LaAgOS (space group P4/nmm) (at 300 K) was studied in ML-DFT-r2SCAN, where its median mean free path of heat-carrying phonons equals 2.48 nm.
Within ML-DFT-r2SCAN, Zr2N3Mg4 (space group No. 69) is found to have a K of 108 GPa.